Estimates from a network trained on simulations for materials that may not exist (not calculations)

When a Zr₀.₆Be₀.₄O₁.₆ gate dielectric on 1L-MoTe₂ is calculated with ML-r2SCAN with hybrid band edges (remark: a learned potential made the glass; this method failed a lab check), the Ec(Zr₀.₆Be₀.₄O₁.₆) - Ec(MoTe₂) is 1.78 eV.